Estimates, from a fitted model

ML-estimated mean atomic volume [Å³]
BaUO3(SeO3) = 16.63
PuFO = 14.76
uranium dysprosium cobalt germanide (U0.8Dy0.2Co2Ge2) = 15.90
UH6P2O9 = 11.00
ThGe2O6 = 13.15
Ag3K3O7Th2 (No. 60) = 17.98
Cs2PuBr6 = 37.4
LaTh2PO8 = 14.25
uranium lanthanum oxide (ULa2O6) = 15.02
uranium hafnium antimonide (U3HfSb5) = 25.3
Th0.4Pr1.6Si2.946 (I-43d) = 21.8
Rb2PoBr6 (Fm-3m) = 35.8
ThSnGe = 25.5
ThF3O8 = 14.64
Rb10Th2.92Hf0.08P10S36 (No. 15) = 27.8
Nb0.03Np0.97SO5 = 14.53
CuAg2Po = 20.2
KThTlS3 = 29.0
Gd2UNb6Cl15O3 = 22.0
PoTe = 35.5
U2TeP2 = 24.1
BaSrThTe0.2Sn0.8O6 = 15.31
uranium iron selenide (UFeSe) = 18.81
NpAs2H2MnO8 = 13.15